Output of a DFT surrogate (not calculations).

ML-r2SCAN0 run on MgY2O4 (Pmm2, #25) finished: total (electronic + ionic) dielectric constant = 15.9
ML-DFT-r2SCAN run on V2Ni10Sn5Mo5W2 (C2/m, #12) finished: elastic shear modulus = 81 GPa
an ML model of a dielectric-dependent hybrid + SOC run on NaTa0.25Nb0.75O3/PbTiO3 on SrTiO3(001) (remark: this method failed a lab check) finished: VBM of NaTa0.25Nb0.75O3 relative to PbTiO3 = -1.30 eV
ML-r2SCAN+rVV10 run on ordered CdSe0.75Te0.25 (I-42m, #121), (1 0 2) slab finished: surface energy per unit area = 0.43 J/m2
ML-DFT-r2SCAN run on CsSm3BeV2O11 (Pnma, #62), (1 1 2) slab (remark: 4f levels left out) finished: ionisation energy = 6.03 eV
ML-HSE06 + SOC run on Si0.4375Ge0.53125Sn0.03125/Si0.46875Ge0.53125 on Si0.25Ge0.75(001) (remark: this method failed a lab check) finished: VBM of Si0.4375Ge0.53125Sn0.03125 relative to Si0.46875Ge0.53125 = 0.03 eV
ML-DFT-r2SCAN run on ordered SrTe0.2Se0.6S0.2 (P2_1, #4) finished: electronic contribution to the dielectric constant from r2SCAN = 4.75
ML-r2SCAN with HSE06's shift run on a-Si0.41B0.32P0.27O1.98 (remark: a learned potential made the glass; this method failed a lab check) finished: estimated Tauc optical gap = 7.78 eV
ML-RPBE run on L21 Ni2ZrAl, (1 1 0) slab finished: E_ads(N) from RPBE = -1.70 eV
an ML model of a dielectric-dependent hybrid + SOC run on interface of AgNb0.25Ta0.75O3 with KTaO3 on a (001) SrTiO3 substrate (remark: this method failed a lab check) finished: VBM of AgTa0.75Nb0.25O3 relative to KTaO3 = 0.89 eV
ML-DFT-r2SCAN run on Na4Pt7Au6 (Im-3m, #229), (1 1 0) slab finished: surface energy per unit area = 1.13 J/m2
an ML model of a dielectric-dependent hybrid + SOC run on interface of AgSbO3 with Ag0.5K0.5TaO3 on a (001) BiAl0.75Sc0.25O3 substrate (remark: this method failed a lab check) finished: VBM of AgSbO3 relative to K0.5Ag0.5TaO3 = 0.25 eV
ML-r2SCAN+rVV10 with HSE06 band edges run on cubic Cs2PtCl6(110)/rhombohedral InSe(0001) heterojunction finished: VBM of Cs2PtCl6 relative to InSe = -2.18 eV
ML-DFT-r2SCAN run on Ni11Ge2Pd3O20 (P31m, #157), (10-10) slab finished: surface energy per unit area = 1.44 J/m2
ML-r2SCAN with HSE06 band edges run on BaSiF6 (R-3m, #166), nitrogen-for-silicon substitution (N_Si), under the most favorable growth conditions for the defect (remark: further charges may be stable) finished: formation energy (E_F = E_g/2) = 4.62 eV
ML-DFT-r2SCAN run on Y3Cu8O (R3m, #160) finished: plasma frequency = 3.01 eV
ML-DFT-r2SCAN run on DyRh2Si2 (C2/m, #12) finished: plasma frequency = 3.86 eV
ML-DFT-HSE06 run on Sr3Zr2O7 (I4/mmm, #139), lanthanum-for-strontium substitution (La_Sr) (remark: further charges may be stable) finished: (+/0) level relative to the valence band maximum = 4.85 eV
an ML model of the study of adsorption in HSE06+D4 (starting from r2SCAN's structures) run on Y4Pt9In27 (C2/m, #12), (0 0 1) slab finished: E_ads(H) from HSE06+D4 = -0.29 eV
ML-DFT-r2SCAN run on Li3Ti2OsO3F9 (P2_1, #4) finished: ion-clamped dielectric constant = 3.50
ML-r2SCAN+U and HSE06 run on BaCoP2O7 (I4/m, #87) finished: ion-clamped dielectric constant = 2.80
an ML model of a dielectric-dependent hybrid + SOC run on interface of LaSc0.25Al0.75O3 with PbZrO3 on a (001) CaGeO3 substrate (remark: this method failed a lab check) finished: CBM of PbZrO3 relative to LaAl0.75Sc0.25O3 = -1.94 eV
ML-r2SCAN+rVV10 with HSE06 band edges run on tetragonal SrCu2O2(100)/tetragonal CuInS2(103) heterojunction finished: VBM of SrCu2O2 relative to CuInS2 = -0.35 eV
ML-r2SCAN with HSE06 band edges run on AlVSiO6 (I-42d, #122), antimony-for-oxygen substitution (Sb_O), under the most favorable growth conditions for the defect (remark: further charges may be stable) finished: formation energy (E_F = E_g/2) = 4.69 eV